crystal	symmetry	case	method	unrelaxed E$_{form}$ [eV]
BeCaSrAs$_2$	Cmc2$_1$	neutral vacant calcium site (Va$_{\mathrm{Ca}}$), at the Ca-rich extreme	ML-r2SCAN+rVV10	4.42